Rough figures, taken from calculations and perturbed at random.

Approximate DFT-r2SCAN | F in an interfacial interstitial site of the Si-on-Si0.75Ge0.25(001) heterostructure (1.66·10¹⁴ at./cm²) (remark: the alloy is an ordered stand-in) | E(solute in Si) − E(solute in Si0.75Ge0.25) | -0.03 eV
The entry for B on Si's site next to Te on Si's site in diamond cubic Si (Fd-3m) records the approximate DFT-HSE06 pairing energy (positive if bound) for neutral defects as about 1.34 eV.
Within approximate r2SCAN+rVV10 with HSE06 band edges, the VBO (Si2CN4 relative to CdS) for hexagonal CdS(11-20) covered by orthorhombic Si2CN4(100) comes to about -0.3 eV.
Within approximate DFT-r2SCAN, the E_seg at the most stable site for S solute in W at 750 K comes to about -4.2 eV.
At the approximate PBE0 level, the pairing energy (positive if bound) for As_Si′ + Zr_Si^× → (As_Si–Zr_Si)′ for a nearest-neighbor Zr_Si–As_Si pair in alpha-quartz silicon(IV) oxide (P3_221, trigonal) (remark: the host may rearrange around As_Si–Zr_Si(-1)) is about 1.39 eV.
Evaluating the pairing energy (positive if bound) for Y_Hf^• + Y_Zr^• → (Y_Hf–Y_Zr)^•• for a nearest-neighbor Y_Zr–Y_Hf pair in monoclinic ordered Hf0.5Zr0.5O2 (Pc, monoclinic, ordered alloy phase) (remark: the host may rearrange around Y_Hf–Y_Zr(+2); the host may rearrange around Y_Hf(+1); the host may rearrange around Y_Zr(+1)) with approximate PBE0 gives about 0.7 eV.
Checked the approximate DFT-HSE06 metastable (3+/2+) level relative to the valence band maximum for a nearest-neighbor Ti_Hf–N_O pair in ferroelectric orthorhombic hafnium(IV) oxide and got about 1.95 eV.
The approximate DFT-r2SCAN functional places the ΔG_seg at grain boundaries for Si solute in Ni at 750 K at about -0.63 eV.
Entry for an orthorhombic YGe3(001)/InSe(0001) [P-6m2] Schottky contact (remark: this method failed a lab check: a barrier's change between two metals on one substrate): approximate r2SCAN+rVV10 with HSE06 band edges hole Schottky barrier = 1.3 eV.
For the (-/2-) level relative to the valence band maximum of a nearest-neighbor Ta_Hf–Lu_Hf pair in m-hafnium(IV) oxide, approximate DFT-HSE06 yields about 4.93 eV.
In the case of the Si-doped Cu Σ5(210) GB (interstitial site 1), the E_seg per defect from approximate r2SCAN (Ansatz, relaxing) is about -0.46 eV.
Our approximate DFT-r2SCAN estimate of the ΔE relative to the closest pair (lowest found, q = +1, d = 5.06 Å) for a nearest-neighbor V_S–Re_W pair in 2H-tungsten(IV) sulfide is -0.13 eV.
Approximate r2SCAN+rVV10 with HSE06 band edges puts the CBO (SrHBr relative to C) for cubic C(111) covered by tetragonal SrHBr(001) at about -1.06 eV.
The approximate DFT-r2SCAN value of the (0/-) level relative to the valence band maximum for a nearest-neighbor La_Zr–Cl_O pair in baddeleyite (zirconium(IV) oxide) is about 3.97 eV.
Approximate r2SCAN (VASP, relaxed, k points: 6) change in electron Schottky barrier height for the gallium dopant replacing silicon at site 1 of atomic plane 4 (coordinated by 4 Si) at the interface between silicon and amorphous Zr0.50Si0.50, sample 1: about 0.55 eV.
Estimated (-/2-) level relative to the valence band maximum for a nearest-neighbor V_O–Ca_Al pair in alpha-aluminum(III) oxide (remark: at or just beyond a band edge in HSE06) (approximate DFT-r2SCAN): about 7.43 eV.
